Machine-learning estimates, not calculations

Interstitial Ag carrying total charge 0 in α-Al2O3 was studied in ML-estimated r2SCAN, where its long-range migration barrier equals 1.25 eV.